Estimated by a model fitted to DFT

ML-HSE predicts that a vacancy of O next to interstitial Cu in monoclinic ZrO2 (P21/c) has an association energy (V_{O}^{0} + Cu_{i}^{1-} → (V_{O}-Cu_{i})^{1-}, > 0 is attractive) of 1.34 eV.

ML-HSE predicts that Cu on Si's site next to a vacancy of Si in HfSiO4 (I41/amd) has an association energy (EF at midgap, > 0 is attractive) of -1.57 eV.

estimated HSE predicts that the Sn-Mg pair (SnAl–MgAl) in theta-Al2O3 has an association energy (Mg_{Al}^{1-} + Sn_{Al}^{1+} → (Mg_{Al}-Sn_{Al})^{0}, > 0 is attractive) of 0.59 eV.

surrogate HSE predicts that the vacancy-Ag pair (VCd–AgCd) in CdTe has an association energy (neutral pair from neutral constituents, > 0 is attractive) of 0.37 eV.

surrogate HSE gives the complex formed by an interstitial vanadium atom and an interstitial F atom in Si an association energy (EF at the VBM, > 0 is attractive) of -0.01 eV.

ML-predicted HSE gives P on Ga's site next to interstitial H in beta-Ga2O3 (C2/m) an association energy (P_{Ga}^{0} + H_{i}^{1+} → (P_{Ga}-H_{i})^{1+}, > 0 is attractive) of 0.85 eV.

ML-predicted HSE gives the Sn-Ca pair (SnSi–CaSi) in β-Si3N4 an association energy (neutral pair from neutral constituents, > 0 is attractive) of 0.37 eV.

ML-predicted HSE predicts that Ag on W's site next to N on Se's site in 2H-WSe2 (P63/mmc) has an association energy (EF at the VBM, > 0 is attractive) of 0.43 eV.